Machine-learning estimates, not calculations

ML-predicted HSE06 run on diamond (C), Co(i)-K(i) associate finished: pairing energy for (Co(i)–K(i))′ from Co(i)′ + K(i)• + e⁻ (positive = bound) = 2.04 eV
estimated HSE06 run on monoclinic ZrO2, Co(i)-O(i) associate finished: pairing energy for (Co(i)–O(i))••• from Co(i)••• + O(i)× (positive = bound) = 0.31 eV
ML-predicted HSE06 run on GaN, P(N)-Y(Ga) associate finished: pairing energy for (P(N)–Y(Ga))• from P(N)• + Y(Ga)× (positive = bound) = -0.18 eV
surrogate HSE06 run on HfO2 (space group No. 29), F(O)-Na(i) associate (remark: shallow levels aren't counted) finished: (0/2+) level relative to the valence band maximum = 5.16 eV
estimated HSE06 run on corundum (Al2O3), La(Al)-O(Al) associate (remark: shallow levels aren't counted) finished: (+/2+) level relative to the valence band maximum = 1.06 eV
ML-predicted HSE06 run on AlN, La(Al)-P(Al) associate finished: pairing energy for (La(Al)–P(Al))′′ from La(Al)× + P(Al)′′ (positive = bound) = 0.86 eV
ML-HSE06 run on InGaZnO4 (space group No. 10), Ca(Zn)-O(i) associate, alloy in an ordered configuration finished: pairing energy for (Ca(Zn)–O(i))•• from Ca(Zn)• + O(i)• (positive = bound) = 0.49 eV
surrogate HSE06 run on ZnSe (space group F-43m), W migration by the vacancy mechanism, zinc-blende, on Zn's site, paired with a vacancy of Zn, charge -2 finished: migration barrier = 1.8 eV
ML-HSE06 run on hexagonal La2O3 (space group No. 164), In(La)-Mg(La) associate finished: pairing energy for Fermi level in the middle of the gap (positive = bound) = 0.2 eV
ML-HSE06 run on 2H-MoS2 (space group P63/mmc), Cl on S's site next to Ga on Mo's site finished: pairing energy for (Cl(S)–Ga(Mo))′ from Cl(S)• + Ga(Mo)′′ (positive = bound) = 1.53 eV
ML-estimated HSE06 run on alpha-quartz SiO2 (space group No. 154), Zn(Si)-Zr(Si) associate finished: pairing energy for Fermi level at the valence band maximum (positive = bound) = 0.58 eV
ML-HSE06 run on h-BN (space group No. 194), Ba(B)-Mg(B) associate finished: pairing energy for (Ba(B)–Mg(B))• from Ba(B)• + Mg(B)× (positive = bound) = 2.1 eV
ML-estimated HSE06 run on zinc-blende ZnS, Ni(i)-O(i) associate (remark: shallow levels aren't counted) finished: (0/+) level relative to the valence band maximum = 1.11 eV
ML-estimated HSE06 run on rutile TiO2, migration of the Fe(Ti)–Va(Ti) pair, -3 charge state finished: migration barrier = 1.89 eV
ML-predicted HSE06 run on 2H-WSe2 (space group P63/mmc), P on W's site next to S on Se's site (remark: shallow levels aren't counted) finished: (0/+) level's depth below the conduction band minimum = 1.37 eV
surrogate HSE06 run on Ge, Bi(Ge)-N(i) associate finished: pairing energy for (Bi(Ge)–N(i))• from Bi(Ge)• + N(i)× (positive = bound) = 0.35 eV